Estimates, from a fitted model

For each compound: ML-estimated linear expansion coefficient [10⁻⁶/K]; ML-estimated mean atomic volume [Å³]
cerium nitride CeN2: 11.0 12.97
Na5WO4N: 24.1 14.29